ML estimates:

monoclinic TlGeBrCl₂ in No. 11 by ML-r²SCAN+rVV10 → electron effective mass 0.57 mₑ
monoclinic ZrInCuS₃ in No. 11 by ML-r2SCAN → electron effective mass 0.85 mₑ
Ni(001) on La2SiO5(100) (X1 oxyorthosilicate structure) by ML-r²SCAN+rVV10 with HSE06 band edges → n-type SBH 2.67 eV
orthorhombic Cu₅Mn₃ in No. 65 by ML-r2SCAN → bare plasma frequency ωpl 4.53 eV